Estimated by a model fitted to DFT

* beta-Si3N4 (P63/m), Sn_Si substitution beside Si on the N site: estimated HSE06 (remark: shallow levels aren't counted) thermodynamic +3/+2 level above the valence band 1.05 eV
* silicon, single Cu interstitial adjacent to one F atom in an interstitial position: ML-predicted HSE06 (remark: shallow levels aren't counted) location of ε(+2/0) above the valence band edge 0.27 eV
* bixbyite In2O3, Fe on In's site next to a vacancy of In: surrogate HSE06 (remark: shallow levels aren't counted) transition level above valence band (0/-3) 2.17 eV
* zinc-blende GaAs (F-43m), nearest-neighbor pair of Te substituting for As and I replacing an As atom: ML-predicted HSE06 (remark: shallow levels aren't counted) transition level above valence band (+3/+1) 0.99 eV
* 4H-SiC, interstitial Li atom next to Sn substituting for Si: ML-HSE06 (remark: shallow levels aren't counted) transition level above valence band (+1/-1) 3.02 eV
* cubic BN, nearest-neighbor pair of hafnium on the boron site and a Ge_B substitution: surrogate HSE06 (remark: shallow levels aren't counted) transition level above valence band (+2/+1) 4.01 eV
* rutile (TiO2), B on Ti's site next to Sn on Ti's site: ML-HSE06 (remark: shallow levels aren't counted) thermodynamic +1/0 level above the valence band 0.44 eV
* hafnon, HfSiO4, F on O's site next to Na on Si's site: ML-predicted HSE06 (remark: shallow levels aren't counted) 0/-1 level relative to the VBM 2.08 eV